Machine-learned estimates follow: all values approximate what the named method would give, and none is a calculation or measurement. Some random noise has been added.

For the interface segregation energy of In at a site normally held by Si at the Si(111) face beneath a layer of NbNi3 (remark: an idealized interface), ML-r2SCAN yields -1.1 eV.
For the interface segregation energy for H at an interstitial site at the buried interface of ZrGe (FeB type)-covered Ge(111) (remark: an idealized interface), the ML-r2SCAN value is about -1.1 eV.
Entry for the Gd/SiGe(001) interface with a single Pt interstitial (remark: an idealized interface): ML-r2SCAN best-site segregation energy = about -4.3 eV.
For the interstitial binding energy (relative to the existing neutral cluster and a distant neutral interstitial, positive if bound) for the defect in α-Ge made by adding an extra Mo atom between lattice sites to a vacant site bordered by four Mg in substitutional positions, the ML-HSE06 value is about 2.3 eV.
At the ML-HSE06 level, the complex binding energy for neutral defects (> 0 is attractive) for the Zn_Si–Pd_Si pair in zinc-blende SiGe (compositionally ordered alloy) is 0.5 eV.
ML-HSE06 binding energy (positive if they attract) (between neutral defects) for the aluminum-platinum pair (Al_i–Pt_i) in rock-salt magnesium oxide: 3.8 eV.
If ML-HSE06 is used for interstitial C attached to a vacancy decorated with four Si on adjacent substitutional sites in diamond-cubic Ge (Fd-3m), the resulting attachment energy (one extra neutral interstitial joining a neutral cluster, positive if bound) is 5.3 eV.
For F at an interstitial site in the interfacial region of ZrGe/Si(111) (remark: an idealized interface), the solute segregation energy (energy with the dopant at its preferred interface site less that with it in the semiconductor) expected from ML-r2SCAN is -1.5 eV.
The ML-HSE06 data give the binding energy (energy cost of separating the pair) for neutral defects for La on Ge's site next to Si on Ge's site in diamond-cubic Ge (Fd-3m) as about 0.1 eV.
In the ML-HSE06 description of the Cu–Ru complex (Cu_i–Ru_i) in Si-I, the binding energy (positive if they attract) (between neutral defects) is 0.75 eV.
Within the ML-r²SCAN+rVV10 approximation, the work of separation for a layer of Au(111) on a substrate of baddeleyite-structured ZrO2(001) with C impurities at 2.5e14 cm⁻² sandwiched between them (remark: this method failed a lab check: a work of adhesion's change between two substrates) takes the value 1.0 J/m2.
Entry for a pair made of a Ni interstitial defect and O-site Se in rhombohedral perovskite LaAlO3: ML-HSE06 pair binding energy for neutral pair from neutral constituents (isolated defects minus complex) = 0.3 eV.
Using ML-HSE06, we find that the binding energy of the complex for neutral defects (> 0 is attractive) for Au on Zn's site next to Sc on Zn's site in InGaZnO4 (P2/m, an ordered alloy) is about 2.4 eV.
Applied to the NiAl(110)/Li2O(110) boundary decorated with Mg at 0.12 monolayer coverage (remark: this method failed a lab check: a work of adhesion's change between two substrates), ML-r²SCAN+rVV10 gives the relaxed work of separation as 1.2 J/m2.
Modelling an indium–hydrogen defect pair (In$_{Ge}$–H$_{Ge}$) in zinc-blende Si$_{0.5}$Ge$_{0.5}$ (#216, ordered alloy) with ML-HSE06, one finds that the binding energy (neutral pair from neutral constituents, positive if bound) is 0.63 eV.
Within ML-HSE06, the complex binding energy (positive = bound) for neutral defects for Na on Si's site next to S on Si's site in diamond cubic Si (Fd-3m) comes to 3.27 eV.
We consider a ruthenium–gallium defect pair (Ru$_\text{Si}$–Ga$_\text{Ge}$) in zinc-blende SiGe (ordered mixed crystal), for which the ML-HSE06 pairing energy (neutral defects, energy cost of separating the pair) is 0.2 eV.
